| Formula | Space group | Case | Theory | Remark | Result |
|---|---|---|---|---|---|
| Li4MnSb2S8(-111) surface | P-1 | from the bulk band edges | ML-r2SCAN+rVV10 | - | valence band maximum below the vacuum level 5.7 eV |
| ScInGa2S6 | P31 | - | ML-HSE | - | high-frequency dielectric constant ε∞ 5.6 |
| YAl4 | P4/mbm | neutral v(Al) defect, Al-rich conditions | ML-r²SCAN | - | energy of formation 0.7 eV |
| P63/mmc Ti2AlC(0001) on P-4m2 Si3Ge(110) [diamond structure (100)] | - | - | ML-r2SCAN+rVV10 with HSE06 band edges | this method failed a lab check | electron barrier height 0.3 eV |